# Learned estimates of DFT results for possibly hypothetical materials

ML-r²SCAN gives O<sub>17</sub>Pr<sub>4</sub>Si<sub>5</sub>Sr (P2<sub>1</sub>/m) an effective mass (holes) of 8.9 m_0.
ML-r2SCAN+U predicts that Cu<sub>2</sub>O<sub>11</sub>Ta<sub>4</sub> (P-1) has an effective mass (holes) of 5.9 m_0.